Surrogate-model predictions for materials that may not exist (not simulated directly):

(O2)Bi2F6 (Cmce) was studied in ML-hybrid DFT (HSE06), where its estimated electronic band gap equals 3.93 eV.